# Learned estimates of DFT results for possibly hypothetical materials (not first-principles results)

When a neutral Na vacancy (VNa) in Na3B2 [P4/mbm, no. 127] (Na-rich) is calculated with ML-r2SCAN, the defect formation energy is 0.43 eV.